Estimates, from a fitted model

# ML-estimated band gap [eV]
Ba3Y2P4S16: 3.4
Tl0.82In0.9Sn0.18Se2: 1.6
CsY(Te2O5)2: 3.5
Rb2NbNaS4: 3.0
YbGaO3: 3.9
Pm-3m RbSn0.84Ge0.16Br3: 1.9
KNdO2: 5.1
BiOBr0.51I0.49: 1.8
Se0.05Te0.95O2: 3.5
Al0.17In0.83CuSe2 (I-42d, #122): 1.2
Ba2CuAl4Br2O8: 3.1
Rb2MgCl4: 7.5
Ge0.1Pb0.9Se0.85S0.15: 0.30
SbTeCl: 1.4
SiI0.08Br3.92: 4.9
K0.79Na0.21Ag2PS4: 2.9
YN9O2F6: 4.7
Sr3In2(PO4)4: 4.4
NaSrP: 1.7
Fe0.98Ni0.02Si: 0.04
TiSe1.9O0.1: 0.04
CsBiSO: 2.0
Rb2AgBiBr3.84I2.16: 2.1
Ga0.92In0.08As: 1.3